compound & symmetry & case & functional & activation energy for migration [eV] \\
\hline
Mn2Rh & Cmcm & Mn migration by the vacancy mechanism, path: the easiest & ML-r2SCAN on a learned potential's paths & 0.85 \\